Formula, Space group, System, Method, Remark, Result
RbTlSbF5, Cmcm, -, ML-DFT-HSE06, without LO-TO splitting, highest zone-center phonon frequency 536 cm-1
NaTa4O8, Cm, -, ML-DFT-r2SCAN, -, estimated band gap 0.00 eV
KMo3S3, Ia-3d, -, ML-DFT-r2SCAN, -, shear modulus 24.8 GPa
C, P6_3/mmc, dilute Sb impurity, ML-r²SCAN+rVV10, -, heat of solution from its element 7.29 eV
"ScTi electrode on amorphous ZrO2, with 2 interfacial O atoms per nm²", -, -, ML-DFT-r2SCAN, a learned potential made the glass, unrelaxed work of separation 4.88 J/m²
ZrNi6In5, Immm, -, ML-DFT-r2SCAN, -, plasma frequency 3.87 eV
Zr4RhIr2, R-3m, -, ML-DFT-r2SCAN, -, estimated band gap 0.00 eV
PON3H6, P2_1/c, temperature: 300, ML-DFT-r2SCAN, -, mean lattice thermal conductivity with one isotope of each element at 300 K by the Boltzmann equation in r2SCAN 3.7 W/(m K)
ZnY2S4 thiospinel, -, point defect V_S, ML-r²SCAN with HSE06 band edges, further charges may be stable, transition level above valence band (+1/0) 1.72 eV
BaHg6Sb2, P4/mmm, -, ML-DFT-r2SCAN, -, formation energy -0.26 eV/atom
C13H15ClNpNO2, P-1, -, ML-r²SCAN+rVV10, -, formation energy -0.32 eV/atom
Y4IrZn, F-43m, "point defect V_Y[0], Y-rich", ML-DFT-r2SCAN, -, formation energy 1.87 eV
Ca2Pd2In3, C2/m, -, ML-DFT-r2SCAN, -, bulk modulus 65 GPa
InTe2As, Pmm2, "point defect V_In[0], In-rich", ML-r²SCAN+rVV10, -, formation energy 1.11 eV
monoclinic La2SiO5(10-1)/orthorhombic As2SO6(001) interface, -, -, ML-r²SCAN+rVV10 with HSE06 band edges, -, valence offset (film less substrate) 0.58 eV
1L-MoSSe (S side down) on an AuAl2(111) electrode, -, -, ML-r²SCAN+rVV10, -, unrelaxed work of separation 0.76 J/m²
"Mn electrode on amorphous Al2O3, with 7 interfacial O atoms per nm²", -, -, ML-DFT-r2SCAN, a learned potential made the glass; this method failed a lab check, effective work function 5.24 eV
Ca2GaIrO6, C2/m, -, ML-r²SCANh, -, electronic permittivity 6.39
In2HfF11, Ibam, -, ML-DFT-r2SCAN, -, mean electron effective mass 16.2 m_e
hexagonal Al5C3N(0001)/cubic KHgF3(100) interface, -, -, ML-r²SCAN+rVV10 with HSE06 band edges, -, valence offset (film less substrate) 1.35 eV
Ta, Im-3m, dilute Cu impurity, ML-DFT-r2SCAN, -, heat of solution from its element 0.69 eV
amorphous 60.5HfO2-31.4CaO-8.1La2O3 (mol%), -, -, ML-r²SCAN+rVV10, a learned potential made the glass, density 7.17 g/cm³
cubic BaSnO3(110) deposited on cubic TiCoSb(110), -, -, ML-r²SCAN+rVV10, this method failed a lab check, work of separation 2.79 J/m²
Ca3AgSn6PdF30, C2/c, -, ML-DFT-HSE06, -, estimated band gap 2.00 eV
a-As81Te19, -, -, ML-r²SCAN+rVV10, a learned potential made the glass, Young's modulus 25.3 GPa
RbBr·2H2O, P2_1/c, -, ML-r²SCAN and r²SCAN+rVV10, -, electronic permittivity 2.35
FrGaF4·2H2O, C2/c, -, ML-DFT-r2SCAN, -, mean electron effective mass 0.46 m_e
La0.5Bi0.5GaO3/AgTa0.5Nb0.5O3 on LaAlO3(001), -, -, an ML model of a dielectric-dependent hybrid + spin-orbit coupling, this method failed a lab check, hole barrier from the first layer into the second -0.19 eV
Al0.875Ga0.125As0.8125P0.1875/AlAs heterostructure on a (001) GaSb substrate, -, -, ML-HSE06 + spin-orbit coupling, this method failed a lab check, hole barrier from the first layer into the second 0.06 eV
cubic TiN(100) on orthorhombic AlInN2(110) [wurtzite (10-10)], -, -, ML-r²SCAN+rVV10 with HSE06 band edges, this method failed a lab check, electron barrier 0.25 eV
Ca2Al2Zn15(10-11) slab, R-3m, -, ML-DFT-r2SCAN, -, work function 3.87 eV
Sr2Zr5N8, C2/m, temp. 300 K, ML-DFT-r2SCAN, -, isotopically pure lattice thermal conductivity 4.5 W/(m K)